Machine-learning estimates, not calculations

{"compound": "cubic TiC(100) grown on tetragonal WSi₂(101)", "method": "ML-estimated r²SCAN+rVV10", "W_sep [J/m2]": 2.76}
{"compound": "Fm-3m Al(110) on Fm-3m Ca(111)", "method": "ML-estimated r²SCAN+rVV10", "W_sep [J/m2]": 1.66}
{"compound": "orthorhombic Y₄C₅(100) grown on hexagonal NiAs(101̄1)", "method": "ML-estimated r²SCAN+rVV10", "W_sep [J/m2]": 2.2}
{"compound": "fcc Co(111) grown on pyrite-type RuTe₂(111)", "method": "ML-estimated r²SCAN+rVV10", "remark": "this method failed a lab check: work of separation", "W_sep [J/m2]": 2.15}
{"compound": "hexagonal Ti(0001) grown on cubic GaSb(100)", "method": "ML-estimated r²SCAN+rVV10", "remark": "this method failed a lab check: work of separation", "W_sep [J/m2]": 2.79}
{"compound": "Cmcm ZrGe2(010) on Fm-3m Co(100)", "method": "ML-estimated r²SCAN+rVV10", "W_sep [J/m2]": 3.67}
{"compound": "fcc Al(110) grown on α-Li₃N(112̄0)", "method": "ML-estimated r²SCAN+rVV10", "remark": "this method failed a lab check: work of separation", "W_sep [J/m2]": 1.86}
{"compound": "fcc Ag(110) grown on orthorhombic FeAl₆(001)", "method": "ML-estimated r²SCAN+rVV10", "W_sep [J/m2]": 2.34}
{"compound": "cubic NbRuSb(100) grown on cubic SnF₃(100)", "method": "ML-estimated r²SCAN+rVV10", "W_sep [J/m2]": 1.15}
{"compound": "monoclinic Pd₇Se₂(001) grown on cubic PtSn₂(111)", "method": "ML-estimated r²SCAN+rVV10", "W_sep [J/m2]": 2.18}
{"compound": "Pm-3m ThTe(110) on Pm-3m KZnF3(100)", "method": "ML-estimated r²SCAN+rVV10", "remark": "this method failed a lab check: work of separation", "W_sep [J/m2]": 1.36}
{"compound": "fcc Cu(111) grown on rhombohedral CaUO₄(011̄2)", "method": "ML-estimated r²SCAN+rVV10", "remark": "this method failed a lab check: work of separation", "W_sep [J/m2]": 1.15}
{"compound": "monoclinic TaON(100) grown on cubic BeS(110)", "method": "ML-estimated r²SCAN+rVV10", "W_sep [J/m2]": 1.58}
{"compound": "orthorhombic ScAlN₂(110) [wurtzite (10-10)] grown on cubic AlAs(110)", "method": "ML-estimated r²SCAN+rVV10", "W_sep [J/m2]": 1.24}
{"compound": "tetragonal TaAs(103) grown on trirutile MgTa₂O₆(100)", "method": "ML-estimated r²SCAN+rVV10", "remark": "this method failed a lab check: work of separation", "W_sep [J/m2]": 0.45}
{"compound": "Pm-3m VIr3(111) on R-3 ScCl3(0001)", "method": "ML-estimated r²SCAN+rVV10", "remark": "this method failed a lab check: work of separation", "W_sep [J/m2]": 0.32}
{"compound": "hexagonal NdGa₂(0001) grown on wurtzite-derived Zn₂PN₃(100)", "method": "ML-estimated r²SCAN+rVV10", "remark": "this method failed a lab check: work of separation", "W_sep [J/m2]": 2.18}
{"compound": "fcc Au(110) grown on hexagonal LaBr₃(101̄0)", "method": "ML-estimated r²SCAN+rVV10", "remark": "this method failed a lab check: work of separation", "W_sep [J/m2]": 0.45}
{"compound": "cubic Nb₃Pt(100) grown on orthorhombic Ag₂BaSnSe₄(001)", "method": "ML-estimated r²SCAN+rVV10", "remark": "this method failed a lab check: work of separation", "W_sep [J/m2]": 2.58}
{"compound": "hexagonal Ta₂AlC(0001) grown on cubic TmMg(100)", "method": "ML-estimated r²SCAN+rVV10", "W_sep [J/m2]": 3.39}
{"compound": "orthorhombic YF₃(101) grown on tetragonal CsN₃(100)", "method": "ML-estimated r²SCAN+rVV10", "W_sep [J/m2]": 0.59}
{"compound": "F-43m AlP(100) on Pm-3m K3OI(100)", "method": "ML-estimated r²SCAN+rVV10", "W_sep [J/m2]": 2.44}
{"compound": "Pnnm CrB4(100) on Cmce CoGe2(111)", "method": "ML-estimated r²SCAN+rVV10", "W_sep [J/m2]": 3.75}
{"compound": "trigonal Ta₂C(0001) grown on cubic ZrRh₃(100)", "method": "ML-estimated r²SCAN+rVV10", "W_sep [J/m2]": 6.26}